Surrogate-model predictions

R-3m As(0001) on P63/mmc Ta2AlC(0001); ML-estimated r²SCAN+rVV10; interfacial work of separation 2.38 J/m^2
fcc Pt(111)/tetragonal MgSiAs$_{2}$(100); ML-estimated r²SCAN+rVV10 (remark: this method failed a lab check: work of separation); interfacial work of separation 2.78 J/m^2
Al$_{3}$Sc(111) on Zr-terminated SrZrO$_{3}$(010); ML-estimated r²SCAN+rVV10 (remark: this method failed a lab check: a work of adhesion's change between two substrates); interfacial work of separation 1.37 J/m^2
face-centered cubic Ni(110)/cubic YZn(100); ML-estimated r²SCAN+rVV10; interfacial work of separation 4.4 J/m^2
Au(111) on NaTaO3(120) (orthorhombic perovskite structure); ML-estimated r²SCAN+rVV10 (remark: this method failed a lab check: a work of adhesion's change between two substrates); interfacial work of separation 0.54 J/m^2
Pm-3m VRh3(100) on R-3m LaCuO2(01-12); ML-estimated r²SCAN+rVV10 (remark: this method failed a lab check: work of separation); interfacial work of separation 2.28 J/m^2
tetragonal TiAl$_{3}$(101)/orthorhombic NiGe(001); ML-estimated r²SCAN+rVV10; interfacial work of separation 3.14 J/m^2
hexagonal Cd(0001)/orthorhombic PtGe(001); ML-estimated r²SCAN+rVV10; interfacial work of separation 1.47 J/m^2
orthorhombic NiSi(011)/fcc Pd(111); ML-estimated r²SCAN+rVV10; interfacial work of separation 4.16 J/m^2
hexagonal Sc$_{2}$O$_{2}$S(0001)/trigonal CaMg$_{2}$Bi$_{2}$(0001); ML-estimated r²SCAN+rVV10; interfacial work of separation 0.71 J/m^2
cubic RhSi(111)/hexagonal MoSe$_{2}$(0001); ML-estimated r²SCAN+rVV10 (remark: this method failed a lab check: work of separation); interfacial work of separation 1.17 J/m^2
orthorhombic Cu$_{2}$GeTe$_{3}$(010)/cubic TaN(100); ML-estimated r²SCAN+rVV10; interfacial work of separation 0.91 J/m^2
fcc Pt(110)/L21 Co$_{2}$FeAl(100); ML-estimated r²SCAN+rVV10; interfacial work of separation 4.72 J/m^2
I4/mmm Gd2BiO2(101) on P63mc PbI2(0001) [4H polytype]; ML-estimated r²SCAN+rVV10 (remark: this method failed a lab check: work of separation); interfacial work of separation 0.31 J/m^2
hexagonal Co(10-10)/hexagonal PtSn(10-10); ML-estimated r²SCAN+rVV10; interfacial work of separation 2.79 J/m^2
Pnnm CrB4(101) on Pnma CaZrO3(010); ML-estimated r²SCAN+rVV10 (remark: this method failed a lab check: work of separation); interfacial work of separation 1.74 J/m^2
P6/mmm TaB2(10-11) on Fd-3m LiZn(100); ML-estimated r²SCAN+rVV10; interfacial work of separation 2.1 J/m^2
cubic AuZn(110)/hexagonal LiO(10-10); ML-estimated r²SCAN+rVV10 (remark: this method failed a lab check: work of separation); interfacial work of separation 1.35 J/m^2
hexagonal NbAu$_{2}$(10-11)/tetragonal Hf$_{5}$Te$_{4}$(110); ML-estimated r²SCAN+rVV10; interfacial work of separation 1.82 J/m^2
orthorhombic W$_{2}$C(010)/hexagonal Ti$_{2}$InN(0001); ML-estimated r²SCAN+rVV10; interfacial work of separation 5.3 J/m^2
CuPd(110) on β-silicon nitride-structured Si$_{3}$N$_{4}$(0001); ML-estimated r²SCAN+rVV10 (remark: this method failed its lab check); interfacial work of separation 1.94 J/m^2
orthorhombic GeSe(001)/trigonal Ag$_{2}$BaS$_{2}$(0001); ML-estimated r²SCAN+rVV10; interfacial work of separation 0.45 J/m^2
P4/mcc NbTe4(100) on I4/mmm MoSi2(101); ML-estimated r²SCAN+rVV10; interfacial work of separation 1.09 J/m^2
Tl(0001) on RuO2(110) (rutile structure); ML-estimated r²SCAN+rVV10 (remark: this method has passed no lab check, and failed one on pairs that react); interfacial work of separation 1.36 J/m^2